formula & space group & functional & remark & result \\
\hline
MnGeTe3 & R-3 & ML-DFT-HSE06 & - & predicted band gap 0.00 eV \\
NdAlGa3NiPt & Pmmm & ML-PBEsol+SOC & - & resistivity at 300 K 19.9 μΩ cm \\
hexagonal WSe2 (0001)/tetragonal SnO2 (100) interface & - & ML-r2SCAN+rVV10 with HSE06 band edges & - & valence offset (film less substrate) 3.26 eV \\
amorphous Ge39Ga25S15Te21 & - & ML-r2SCAN+D3 & a learned potential made the glass & formation energy -0.18 eV/atom \\